Output of a DFT surrogate for materials that may not exist:

We ran ML-HSE06 on V₂MgGeI₄Cl₄ [#12] and found that its electronic contribution to the dielectric constant is 4.2. When the (130) surface of Y3CuS [Cmcm] is calculated with ML-r2SCAN, the work function φ is 3.2 eV. When amorphous Mo62W38 oxide is calculated with ML-r2SCAN (remark: a learned potential made the glass), the static dielectric constant is 12. We ran ML-HSE06 on a substitutional Co impurity at the Hg site in KHgS₃C₃N₃ [#11] (remark: further charges may be stable) and found that its (0/-) defect level above the top of the valence band is 3.0 eV. We ran ML-r2SCAN+rVV10 on amorphous indium zinc silicon oxide (In₀.₅₁Zn₀.₃₁Si₀.₁₈O₁.₄₃₅) (remark: a learned potential made the glass) and found that its energy of formation ΔEf is -2.0 eV atom⁻¹. When the (001) face of CuPd₂La [#62] is calculated with ML-r2SCAN, the E_surf is 1.2 J m⁻². We ran ML-r2SCAN+rVV10 with HSE06 band edges on the Re (101̄0) (P6₃/mmc)/BaB₂O₄ (112̄0) (R3c) interface (remark: this method failed a lab check) and found that its ΦBn is 2.1 eV. We ran ML-r2SCAN on the (101̄4) face of Cd₄KN₃ [#166] and found that its ionization potential is 3.5 eV. We ran ML-HSE06 with spin–orbit coupling on Zn0.5625Cd0.4375Se/Zn0.3125Mg0.6875S0.0625Se0.9375 on GaAs(001) (remark: this method failed a lab check) and found that its valence band discontinuity ΔEv (positive if higher in Zn₀.₅₆₂₅Cd₀.₄₃₇₅Se) is 0.6 eV. We ran ML-r2SCAN on a-Ta-Ga-Pb-O (cation ratio Ta:Ga:Pb = 78:13:9) (remark: a learned potential made the glass) and found that its static dielectric constant is 18. We ran ML-r2SCAN+rVV10 on P-3m1 CaI2(0001) on R-3c Al2O3(01-12) (remark: this method failed a lab check) and found that its W_sep is 0.3 J m⁻². When the Mo (111)/1L-PtS₂ junction is calculated with ML-r2SCAN+rVV10, the unrelaxed work of adhesion is 4.4 J m⁻².